Estimates for ideal, clean interfaces

ML-r²SCAN+rVV10 run on Ti₂C(111) [Fd3̄m]/ZnTe(110) [F4̄3m] stack (remark: this method failed a lab check: work of separation) finished: W_sep = 2.4 J/m2
ML-r²SCAN+rVV10 run on Be(0001) [P6₃/mmc]/VN(100) [Fm3̄m] stack finished: W_sep = 1.9 J/m2
ML-r²SCAN+rVV10 run on Cu₃Al(021) [Pmmn]/Cr(100) [Im3̄m] stack finished: W_sep = 2.8 J/m2
ML-r²SCAN+rVV10 run on Ca₂SiO₄(100) [Pnma]/SiO₂(100) [P4₁2₁2] stack finished: W_sep = 3.1 J/m2